ML estimates (not simulated directly):

At the ML-r²SCAN level, URhGe (#62) shows a plasma frequency of 1.24 eV.
According to ML-r²SCAN, Zr2Ru5ZnGe2 (#127) has a plasma frequency of 2.90 eV.
According to ML-r2SCAN+rVV10, CuInZrTe4 (#91) has a plasma frequency of 0.28 eV.
At the ML-r²SCAN level, Rh9In2Sb (#123) shows a plasma frequency of 4.11 eV.
At the ML-r²SCAN level, Ta2CrTl (#40) shows a plasma frequency of 2.36 eV.
At the ML-r2SCAN+rVV10, from the Fermi surface level, Sn2Bi4Te2Se (#191) shows a mean plasma frequency of 2.89 eV.
At the ML-r²SCAN level, Th10Pt8Sn5 (#140) shows a plasma frequency of 1.98 eV.
At the ML-r²SCAN level, AgSn (#194) shows a plasma frequency of 7.83 eV.
At the ML-r²SCAN level, Sr2Ga3Ge4 (#64) shows a plasma frequency of 3.83 eV.
According to ML-r²SCAN, TaTiVFe (#216) has a plasma frequency of 4.18 eV.
At the ML-r²SCAN level, YPt4Cu6Au2 (#71) shows a plasma frequency of 4.33 eV.
At the ML-r²SCAN level, ZrAl2Ga8Ru23 (#123) shows a plasma frequency of 3.80 eV.
According to ML-r²SCAN, TiRuSn (#189) has a plasma frequency of 1.89 eV.
At the ML-r²SCAN level, V2MoC3 (#187) shows a plasma frequency of 4.06 eV.
At the ML-r²SCAN level, Nb6Mo5Ir (#71) shows a plasma frequency of 5.60 eV.
At the ML-r²SCAN level, Y2ZrCu (P4/mmm) shows a plasma frequency of 3.36 eV.
According to ML-r²SCAN, Ca2Co3Si (#8) has a plasma frequency of 2.22 eV.
According to ML-r²SCAN, Mg7Zr2Co26SiGe6 (#10) has a plasma frequency of 2.22 eV.
At the ML-r²SCAN level, Ag6RhRu2 (#189) shows a plasma frequency of 4.42 eV.
According to ML-r²SCAN, LaMnZnP4 (#139) has a plasma frequency of 3.26 eV.
According to ML-r²SCAN, Sc4NiBi2 (#140) has a plasma frequency of 1.12 eV.
At the ML-r²SCAN level, NiPt4Ir (F-43m) shows a plasma frequency of 5.49 eV.
According to ML-r2SCAN, from the Fermi surface, TbAuGa2 (#63) has a mean plasma frequency of 4.15 eV.
At the ML-r²SCAN level, Y3Zn9RhAu (#71) shows a plasma frequency of 3.65 eV.